Estimates for ideal, clean interfaces

Task: estimate the ML-r2SCAN+rVV10 result for I4/mcm Fe2B(001) on Fm-3m TbTe(100).
Answer: interface separation energy 2.3 J/m2

Task: estimate the ML-r2SCAN+rVV10 result for cubic lanthanum(111) on top of titanium silicon carbide (10-12).
Answer: interface separation energy 2.75 J/m2

Task: estimate the ML-r2SCAN+rVV10 result for BaPd(111) on top of scandium diboride (11-20).
Answer: interface separation energy 2.07 J/m2

Task: estimate the ML-r2SCAN+rVV10 result for Pm-3m YMg(100) on Pmmn Ag3Sn(001).
Answer: interface separation energy 2.43 J/m2

Task: estimate the ML-r2SCAN+rVV10 result for P4/nmm BiOI(001) on I-4 Cu2ZnSnS4(100).
Answer: interface separation energy 0.18 J/m2

Task: estimate the ML-r2SCAN+rVV10 result for yttrium(0001)/α-silicon nitride-type silicon nitride (10−10) (remark: this method failed its lab check).
Answer: work of interfacial separation per unit area 3.57 J/m2

Q: What does ML-r2SCAN+rVV10 give for rhombohedral molybdenum disulfide (0001) on top of zinc cyanamide (110)?
A: The interface separation energy is 0.3 J/m2.

Task: estimate the ML-r2SCAN+rVV10 result for Fm-3m Th(100) on I4/mcm Mo5Ge3(100).
Answer: interface separation energy 2.89 J/m2